Surrogate-model predictions

ML-r²SCAN+rVV10 run on AlN(11-20) deposited on InTaO4(010) finished: ideal work of separation (W_sep) = 2.86 J/m^2
ML-r²SCAN+rVV10 run on YH2(111) deposited on PdGe(111) finished: ideal work of separation (W_sep) = 2.04 J/m^2
ML-r²SCAN+rVV10 run on Pd(111)/N-terminated ε-Fe2N-structured Ta2N(0001) (remark: this method has passed no lab check, and failed one on pairs that react) finished: separation work = 2.51 J/m^2
ML-r²SCAN+rVV10 run on Pm-3m LaMg(100) on Cmcm NiB(111) finished: ideal work of separation (W_sep) = 3.01 J/m^2
ML-r²SCAN+rVV10 run on Nb5Se4(110) deposited on AuSn(10-10) finished: ideal work of separation (W_sep) = 0.99 J/m^2
ML-r²SCAN+rVV10 run on ZrSi(001) deposited on Ge2ON2(100) (remark: this method failed a lab check: work of separation) finished: ideal work of separation (W_sep) = 3.08 J/m^2
ML-r²SCAN+rVV10 run on Pm-3n Nb3Pt(111) on Im-3m Li(111) finished: ideal work of separation (W_sep) = 2.43 J/m^2
ML-r²SCAN+rVV10 run on GdTaO4(001) deposited on InGa3N4(010) [wurtzite (11-20)] finished: ideal work of separation (W_sep) = 2.27 J/m^2
ML-r²SCAN+rVV10 run on Pnma Pt3Ge2(100) on P21/m PbTi3O7(101) (remark: this method failed a lab check: work of separation) finished: ideal work of separation (W_sep) = 0.83 J/m^2
ML-r²SCAN+rVV10 run on HoHg(100) deposited on VTc(111) finished: ideal work of separation (W_sep) = 3.79 J/m^2
ML-r²SCAN+rVV10 run on Ti(10-10) deposited on Mo(110) finished: ideal work of separation (W_sep) = 5.57 J/m^2
ML-r²SCAN+rVV10 run on Cmcm LaRh(010) on P6/mmm TaB2(10-11) finished: ideal work of separation (W_sep) = 2.43 J/m^2
ML-r²SCAN+rVV10 run on Zr(10-11) deposited on Te(10-10) (remark: this method failed a lab check: work of separation) finished: ideal work of separation (W_sep) = 3.02 J/m^2
ML-r²SCAN+rVV10 run on MgB7(010) deposited on SrHfO3(001) finished: ideal work of separation (W_sep) = 2.05 J/m^2
ML-r²SCAN+rVV10 run on ThIr5(10-10) deposited on Bi2TeO6(010) (remark: this method failed a lab check: work of separation) finished: ideal work of separation (W_sep) = 3.37 J/m^2
ML-r²SCAN+rVV10 run on NaScO2(10-14) deposited on PbBr2(101) finished: ideal work of separation (W_sep) = 0.46 J/m^2